Estimates, from a fitted model

# ML-estimated longitudinal acoustic velocity [mm/μs]
CeGe2Rh2: 4.78
ZrNb2: 4.58
SiFeSb0.81Nd0.19PbO6: 4.95
Co2Ag3Bi3Te6S2: 2.79